Output of a DFT surrogate for possibly hypothetical materials (not simulated directly).

ML-r²SCAN predicts that a neutral vacant Ba site (VBa) in Ba2SnO4 in Pbam, #55 (Ba-rich) has a formation energy of 8.12 eV.
ML-r²SCAN predicts that a neutral vacant O site (VO) in Sn4ZnTiNb2O12 in Pm, #6 (O-rich) has a formation energy of 4.48 eV.
ML-r²SCAN gives a neutral vacant Cu site (VCu) in Sr11Cu3Ir4O22 in C2/c, #15 (Cu-rich) a formation energy of 1.01 eV.
ML-r²SCAN gives a neutral vacant S site (VS) in NiCr2S4 in C2/m, #12 (S-rich) a formation energy of 2.64 eV.
ML-r2SCAN+rVV10 predicts that a neutral Ge vacancy in GeSe2 in P-3m1 (Ge-rich) has a formation energy of 2.13 eV.
ML-r²SCAN predicts that a neutral vacant N site (VN) in MgTi3CN3 in Pm-3m, #221 (N-rich) has a formation energy of 3.01 eV.
ML-r²SCAN gives a neutral Zn vacancy in Ca2Zn4Ag3Rh9 in I4mm (Zn-rich) a formation energy of 2.21 eV.
ML-r²SCAN gives a neutral vacant Ta site (VTa) in Ta6W5Mn in Immm, #71 (Ta-rich) a formation energy of 3.79 eV.
ML-r²SCAN predicts that a neutral vacant Cu site (VCu) in CuAlO2 in I-42d, #122 (Cu-rich) has a formation energy of -0.16 eV.
ML-r²SCAN predicts that a neutral vacant Cl site (VCl) in Sr8LuSc7SbAsTe12S8Cl2 in P1, #1 (Cl-rich) has a formation energy of 4.28 eV.
ML-r²SCAN predicts that a neutral vacant Fe site (VFe) in O2FePd3 in Cmmm, #65 (Fe-rich) has a formation energy of 1.34 eV.
ML-r²SCAN predicts that a neutral vacant B site (VB) in Ta7Ir12B12 in R-3m, #166 (B-rich) has a formation energy of 0.24 eV.
ML-r2SCAN+rVV10 gives a neutral V vacancy in Cu3VSe4 in Fmm2 (V-rich) a formation energy of 4.52 eV.
ML-r²SCAN gives a neutral vacant C site (VC) in ScNi2B2C in P4/mmm, #123 (C-rich) a formation energy of 0.09 eV.
ML-r²SCAN gives a neutral vacant Mn site (VMn) in Mn3La4 in P4/mmm, #123 (Mn-rich) a formation energy of 0.64 eV.
ML-r2SCAN+U gives a neutral vacant O site (VO) in GeO2 in Pbcn, #60 (O-rich) a formation energy of 5.02 eV.
ML-r²SCAN predicts that a neutral N vacancy in Sc3Ti3N5 in P21/c (N-rich) has a formation energy of 4.17 eV.
ML-r²SCAN gives a neutral vacant Te site (VTe) in Pd9Sn2Te in P4/mmm, #123 (Te-rich) a formation energy of 1.36 eV.
ML-r²SCAN predicts that a neutral vacant Ga site (VGa) in Sm3GaS6 in Cmc2_1, #36 (Ga-rich) has a formation energy of 4.88 eV.
ML-r²SCAN predicts that a neutral Nb vacancy in BiNbSe in C2/m (Nb-rich) has a formation energy of 1.52 eV.
ML-r²SCAN predicts that a neutral Al vacancy in La5Rh2Al3 in Cmcm (Al-rich) has a formation energy of 1.91 eV.
ML-r²SCAN predicts that a neutral Pd vacancy in YPdGe in Pnma (Pd-rich) has a formation energy of 2.24 eV.
ML-r²SCAN gives a neutral vacant W site (VW) in W2B in Fddd, #70 (W-rich) a formation energy of 2.43 eV.
ML-r2SCAN+rVV10 gives a neutral vacant Ga site (VGa) in SrGa2Se4 in Cccm, #66 (Ga-rich) a formation energy of 4.38 eV.
ML-r²SCAN predicts that a neutral vacant O site (VO) in C16H13ClOS in Cc, #9 (O-rich) has a formation energy of 3.00 eV.
ML-r²SCAN predicts that a neutral vacant O site (VO) in LaAg(SeO4)2 in P-1, #2 (O-rich) has a formation energy of 0.95 eV.
ML-r2SCAN+rVV10 gives a neutral Cu vacancy in BaCu2Sb3 in I4/mmm (Cu-rich) a formation energy of 0.17 eV.
ML-r²SCAN gives a neutral vacant Se site (VSe) in La5AgSe8 in I-4, #82 (Se-rich) a formation energy of 3.34 eV.
ML-r²SCAN predicts that a neutral vacant Yb site (VYb) in Yb2RuH6 in Fm-3m, #225 (Yb-rich) has a formation energy of 2.98 eV.
ML-r²SCAN predicts that a neutral vacant B site (VB) in Sc2B3C in Imm2, #44 (B-rich) has a formation energy of 2.24 eV.
ML-LDA gives a neutral Ga vacancy in Mn2GaC in P63/mmc (Ga-rich) a formation energy of 1.90 eV.
ML-r²SCAN predicts that a neutral vacant Co site (VCo) in Co13Pt3 in P-6m2, #187 (Co-rich) has a formation energy of 1.33 eV.